Estimates from a network trained on simulations

Q: What does ML-DFT-r2SCAN give for CaY3Sn2S2 (space group P4/nbm)?
A: The bulk modulus is 66 GPa.

Q: What does ML-DFT-r2SCAN give for intermetallic Dy₃V₁₅Ga₈Ru₃ (space group P4̄b2)?
A: The bulk modulus is 129 GPa.